| compound | space group | case | functional | ionization energy [eV] |
|---|---|---|---|---|
| MnTi4O10 | I41/a | (110) surface, from the bulk band edges | ML-r²SCAN | 7.5 |
| C$_{16}$H$_{13}$N$_3$O$_2$(10$\bar{1}$) slab | P$\bar{1}$, no. 2 | from the bulk band edges | ML-HSE | 5.7 |
| Gd$_2$Ti$_2$O$_7$(110) slab | Cmc2$_1$, no. 36 | from the bulk band edges | ML-r²SCAN | 6.3 |
| Na2Cu2Si4O11 | P-1 | (011) surface, from the bulk band edges | ML-r²SCAN | 6.0 |
| MnSnN$_2$(010) slab | Pna2$_1$, no. 33 | from the bulk band edges | ML-r²SCAN | 4.8 |
| InPS | Cm | (010) surface, from the bulk band edges | ML-r2SCAN+rVV10 | 5.3 |
| C$_6$H$_{12}$N$_2$O$_3$(001) slab | P$\bar{1}$, no. 2 | from the bulk band edges | ML-r²SCAN | 5.8 |
| AgP$_{10}$($\bar{1}$11) slab | P$\bar{1}$, no. 2 | from the bulk band edges | ML-HSE | 5.4 |